Properties predicted by machine learning for real and hypothetical materials (not simulated directly).

- Tl$_{4}$O(CO$_{3}$) (C2/m): ML-r2SCAN meta-GGA K$_{0}$ 17.9 GPa
- CsRu9Th2 (C2/c): ML-r2SCAN meta-GGA formation energy -0.01 eV per atom
- strontium bismuth platinum oxide (Sr$_{2}$Bi$_{2}$Pt$_{2}$O$_{9}$) (P2$_{1}$): ML-r2SCAN meta-GGA G-modulus 37.7 GPa
- Ba$_{3}$Nd$_{4}$MnGeIr$_{3}$ (P3m1): ML-r2SCAN meta-GGA free-carrier plasma frequency 1.69 eV
- calcium tin telluride (Ca$_{2}$SnTe$_{3}$) (P-3m1), substitutional lanthanum on the calcium site: ML-HSE06 hybrid DFT (remark: further charges may be stable) (+1/0) donor level above the valence band 1.55 eV
- GaAs/Al$_{0.25}$Ga$_{0.75}$As$_{0.875}$P$_{0.125}$ heterojunction grown on Ge(110): ML-HSE06 + SOC (remark: this method failed a lab check) CBO (Al$_{0.25}$Ga$_{0.75}$As$_{0.875}$P$_{0.125}$ − GaAs) 0.22 eV
- Tl$_{2}$V$_{2}$(SO$_{4}$)$_{3}$ (P2$_{1}$3): ML-HSE06 hybrid DFT estimated energy gap 3.39 eV
- rock salt-type HfC(001) with a RuAl(110) overlayer: ML-r2SCAN+rVV10 (remark: this method failed a lab check) separation work 3.04 J m-2